These calculated values have been blurred a little, so none is exact.

Result for the silicon–tantalum complex (Si(Hf)–Ta(Hf)) in monoclinic hafnium oxide (P2_1/c, No. 14), approximate HSE06 level, association energy for neutral defects (energy released on pairing): about -0.2 eV.
Density functional theory with approximate HSE06 puts the migration barrier for 3D diffusion for In migration by the interstitial mechanism in BeO (P63mc, wurtzite, charge +1) at 2.16 eV.
In approximate r2SCAN+rVV10 with HSE06 band edges, the valence band offset of WTe2 with respect to Mo0.75W0.25S2 associated with a vertical Mo0.75W0.25S2/WTe2 heterostructure of monolayers (remark: this method failed a lab check: barrier for holes) is about 1.11 eV.
According to approximate r²SCAN, the monovacancy formation energy for Sn migration by the vacancy mechanism in Ag (Fm-3m, fcc, on Ag's site, paired with a vacancy of Ag) equals 0.7 eV.
Estimated association energy for neutral defects (energy released on pairing) for the chlorine–vacancy complex (Cl(Te)–v(Zn)) in cubic zinc telluride (approximate HSE06): about 2.79 eV.
For the ΔE_seg (AlN bulk → interface) for In substituting for Al or Ga at the AlN/GaN(0001) interface (2.85×10¹⁴ per cm²), the approximate HSE06 value is about 0.0 eV.
For P in place of N at the interface of Al0.25Ga0.75N on GaN(0001) (2.85×10¹⁴ per cm²), the ΔE for solute transfer (bulk GaN → bulk Al0.25Ga0.75N) expected from approximate HSE06 is 0.37 eV.
